copper gallium diselenide (110) [I-42d] with a silver(110) [Fm-3m] overlayer | ML-r²SCAN+rVV10 with HSE06 band edges (remark: this method failed a lab check) | electron barrier 0.62 eV
HfGe on GaN(000-1) | ML-r²SCAN with HSE06 band edges (remark: this method failed a lab check) | electron barrier 0.67 eV
Ra2SrF6 [Immm] | ML-r2SCAN (remark: without LO-TO splitting) | top optical phonon 305 cm⁻¹
BiCrO4 [No. 109] | ML-r²SCAN+U | bulk modulus 182 GPa
EuSrZnF6 [No. 163], at 300 K | ML-r2SCAN | isotopically pure lattice thermal conductivity 1.63 W/(m K)
amorphous P0.7Er0.3O2.2 on monolayer MoS2 | ML-r²SCAN with hybrid band edges (remark: a learned potential made the glass; this method failed a lab check; 4f levels left out) | electron barrier 3.24 eV
a-Ti18.9Ga16.8Sr4.4O44.9N15 | ML-r2SCAN (remark: a learned potential made the glass) | formation energy -2.26 eV/atom
SrCaY4N6 [No. 164] | ML-r2SCAN | resistivity at 300 K 74 μΩ cm
BeV2O6 [No. 33] | ML-r²SCAN+U | hole mass 6.2 m_e
Li3Be3As2P [No. 67] | ML-r2SCAN | bulk modulus 59 GPa
Dy32P12S12NO3 [No. 166] | ML-r2SCAN | plasma frequency 2.48 eV
Ca2Gd2O5 [Cmce], (110) surface | ML-r²SCAN+rVV10 | ionization potential 4.81 eV
a-Te-Se-Sb-Ge (33 at.% Se, 11 at.% Sb and 5 at.% Ge, balance Te) | ML-HSE06 (remark: a learned potential made the glass) | estimated gap without tail states 1.36 eV
a-S-Sb-Ge (19 at.% Sb and 14 at.% Ge, balance S) | ML-r²SCAN+D3 (remark: a learned potential made the glass) | formation energy -0.21 eV/atom
interface of AlGaSb (Al content 56.25%) with In0.25Al0.4375Ga0.3125As0.0625Sb0.9375, pseudomorphic on Zn0.5625Cd0.4375Te(110) | ML-HSE06 + SOC (remark: this method failed a lab check) | hole barrier from the first layer into the second -0.02 eV
CoP2 [P21/c], Si on P's site | ML-r²SCAN with HSE06 band edges (remark: further charges may be stable) | transition level above valence band (0/-1) 0.01 eV